# Output of a DFT surrogate for known or invented materials (not simulated directly)

When Rb2TiI4Cl2 (space group C2/m, No. 12) is calculated with ML-r2SCAN+rVV10, the CBM effective mass is 2.38 m_0.